README: all listed values are machine-learned estimates of what the stated method would give and should not be cited as calculations or measurements. Some random noise has been added.

ML-estimated HSE06 | the nearest-neighbour pair of a vacancy and a single Hf atom replacing Si in Si | neutral-state binding energy | 2.68 eV
Property: binding energy (drop in energy from two distant neutral defects to one neutral pair); system: a pair of adjacent defects in SiGe, ordered as zinc blende (the real alloy is random) comprising Na on the Si sublattice and the Co_Ge substitutional defect; ML-estimated HSE06 value: 1.5 eV.
Q: What is the ML-estimated HSE06 binding energy (energy released when two neutral defects form a neutral pair) for the vanadium-on-Ge substitution next to one Nb atom in place of a host Ge atom in Ge (Fd-3m)? A: 1.27 eV.
With the ML-estimated HSE06 functional, the defect binding energy (pair and separate parts all uncharged, positive means bound) for interstitial Sc paired with In occupying one Si site at nearest-neighbour distance in Si (Fd-3m) works out to about 1.87 eV.
For the pair binding strength (energy by which the neutral pair lies below its separate neutral constituents) for germanium containing substitutional H on the Ge site and a substitutional Cd atom as nearest neighbours, the ML-estimated HSE06 value is 1.3 eV.
Note that the ML-estimated HSE06 incremental binding energy (separate cluster and interstitial minus the combined complex, all neutral) for the complex formed when an interstitial Al atom joins the vacancy-dopant cluster Ge4V in Si (Fd-3m) is 5.79 eV.
The ML-estimated HSE06 number for the neutral complex binding energy of a pair of adjacent defects in Ge (Fd-3m) comprising a substitutional Sr atom and interstitial Zr is 2.57 eV.
Going by ML-estimated HSE06, the total vacancy-dopant binding energy for the vacancy-dopant cluster InBe3V in Si (remark: all defects neutral) should be about 6.0 eV.
When an extra Cu atom between lattice sites added to a dopant-vacancy complex of composition GeV in Si (remark: all defects neutral) is treated with ML-estimated HSE06, the incremental interstitial binding energy is about 4.43 eV.
